Estimates, from a fitted model

compound | ML-estimated characteristic Debye temperature [K]
Cu2Ge 317
Zr0.92La0.08 243
Sc2ZrSnRh2Al3 360
P0.99Sb0.01 304
Ca2Ni9Al 409
MnPS0.49Se2.51 200
Zn0.9Fe0.1S 334
K2AuBi2 126
Ba4SnAs4 200
As2Te 222
Zn5Si4H2O14 446
La3Ag3N4 275
Na0.2Cd0.8Cu3Ru4O12 (space group Im-3, No. 204) 493
Rh0.87Ru0.13 (space group Fm-3m, No. 225) 480
YbAu2Pb 128
Ag0.25Tl0.75CuHgSiSe4 175